Output of a DFT surrogate for possibly hypothetical materials (not first-principles results):

| formula | space group | method | effective mass of electrons in the (001) plane [m0] |
|---|---|---|---|
| K₄NiP₂ | R3̄m, #166 | ML-r2SCAN+rVV10 | 2.35 |
| Sr₂MnV₂O₈ | R3̄m, #166 | ML-r2SCAN | 3.4 |
| Pb5Hf3Ti2O15 | R3m | ML-r2SCAN | 2.75 |
| RbCr(FH₃)₆(ClO₄)₂Cl₂ | R3̄, #148 | ML-r2SCAN+U+rVV10 | 24.6 |
| NaSrCoH₆ | P312, #149 | ML-r2SCAN | 0.94 |
| CdCu2SiS4 | P3221 | ML-r2SCAN | 0.231 |
| Pb₂SBr₂ | R3̄m, #166 | ML-r2SCAN+rVV10 | 0.238 |
| LiRb₂Ag₃P₂ | R3̄m, #166 | ML-r2SCAN+rVV10 | 0.261 |
| Ca₂Mg₆Sb₂S₁₁ | P312, #149 | ML-r2SCAN+rVV10 | 0.62 |
| Y₅LiS₈ | I4̄, #82 | ML-r2SCAN | 0.90 |
| Y₄MgB₄I₂Cl₂O₁₁ | P6₃mc, #186 | ML-r2SCAN+rVV10 | 2.57 |
| KZnGa₃P₄ | P3m1, #156 | ML-r2SCAN | 0.233 |
| ordered Na₀.₂₅Li₀.₇₅YSe₂O₈ | P3̄, #147 | ML-r2SCAN | 0.77 |
| Sc4CdTeSe6 | R3 | ML-r2SCAN+rVV10 | 0.90 |
| YbPO4 | I41/amd | ML-r2SCAN | 38 |
| Cs₃BaCd₂F₉ | P3̄m1, #164 | ML-r2SCAN | 0.49 |
| Na6NpO6 | R-3 | ML-r2SCAN | 8.4 |
| BiSnSbO₆ | P3̄1c, #163 | ML-r2SCAN | 0.43 |
| AgGaGeSe4 | I-4 | ML-r2SCAN+rVV10 | 0.218 |
| Rb₃PuMn₂O₈ | P3̄m1, #164 | ML-r2SCAN | 7.2 |
| BaAcON | R3m, #160 | ML-r2SCAN | 0.45 |
| LiInF₄ | I4₁/a, #88 | ML-r2SCAN | 0.56 |
| ScNbSi2O8 | I-4m2 | ML-r2SCAN | 2.78 |
| SbCoIrO₆ | P4₂nm, #102 | ML-r2SCAN+U | 4.2 |
| SrCd₄F₁₀ | I4/mmm, #139 | ML-r2SCAN | 0.44 |
| FrTaF₆ | R3̄, #148 | ML-r2SCAN | 19.9 |
| YHfNbO₆ | P3̄1c, #163 | ML-r2SCAN | 3.7 |
| BiCoSeO6 | P42nm | ML-r2SCAN+U | 0.98 |
| CaCd₄F₁₀ | I4/mmm, #139 | ML-r2SCAN | 0.44 |
| MgGa₂SiN₄ | I4̄2m, #121 | ML-r2SCAN | 0.271 |
| MnTe2O5 | P42/nbc | ML-r2SCAN+U | 0.91 |
| Ba₂NpSe₂S₂ | I4/mmm, #139 | ML-r2SCAN+rVV10 | 1.89 |